Estimated by a model fitted to DFT

According to estimated HSE06, the nearest-neighbour configuration of a single Ti atom replacing Ge and one Sb atom in place of a host Ge atom in germanium has a neutral complex dissociation energy of 0.13 eV.
At the ML-HSE06 level, Cu on Ga's site next to interstitial Na in zinc-blende GaP shows a stabilization energy of the pair in Cu_Ga(-2) + Na_i(+1) → Cu_Ga–Na_i(-1) of 1.04 eV.
At the ML-estimated HSE06 level, a nearest-neighbor pair of germanium at a silicon site and substitutional beryllium on the silicon sublattice in beta-Si3N4 in P63/m shows a binding energy (positive if they attract) (Be_Si(0) + Ge_Si(0) → Be_Si–Ge_Si(0)) of 0.15 eV.
According to ML-estimated DFT-HSE06, a pair made of an interstitial chromium atom and an interstitial vanadium atom in zinc-blende AlAs in F4̄3m has a pair binding energy for neutral defects (positive means attraction) of 0.82 eV.
According to surrogate HSE06, P occupying one Si site with an interstitial Li atom as its nearest neighbour in 4H-SiC has a binding energy (positive if they attract) (Fermi level at the valence band's top) of -0.43 eV.
At the ML-estimated HSE06 level, a complex of Li on the Hf site and Mg at a Zr site in HfZrO4 in Pc (an ordered alloy) shows a fixed-charge binding energy for Li_Hf(-3) + Mg_Zr(-2) → Li_Hf–Mg_Zr(-5) of -0.76 eV.
According to ML-predicted HSE06, the Br_O-Na_i pair in anatase (TiO2) has an association energy for Br_O(+1) + Na_i(+1) → Br_O–Na_i(+2) of -0.08 eV.
According to ML-estimated HSE06, P on Ge's site next to interstitial Ni in SiGe, ordered as zinc blende (the real alloy is random) has a binding energy in the neutral charge state of 0.13 eV.
According to ML-estimated HSE06, a La atom occupying an Y site next to substitutional Mg on the Y sublattice in cubic Y2O3 in Ia-3 has a pair binding energy at total charge -1 of 0.17 eV.
According to ML-HSE06, the nearest-neighbour configuration of S at a site normally held by O and substitutional S on the O site in bixbyite In2O3 in Ia-3 has a binding energy with pair and constituents neutral of 0.21 eV.
At the ML-predicted HSE06 level, substitutional Be on the Al site adjacent to Sn on the Al sublattice in α-Al2O3 in R-3c shows a binding energy associated with Be_Al(+1) + Sn_Al(+1) → Be_Al–Sn_Al(+2) of -0.06 eV.
According to surrogate HSE06, a complex of a F_i interstitial and a Ni atom at an interstitial site in diamond cubic Si has a binding energy when E_F lies at the conduction band's bottom of 0.36 eV.